Gd3IrSe2 (space group I4/mmm) by ML-r²SCAN+rVV10 => atomisation energy per atom 5.89 eV per atom
magnesium metastannate (space group R-3) by an ML model of an independent-particle absorption spectrum (r²SCAN, shifted to HSE06's gap) => RI at 589 nm 1.89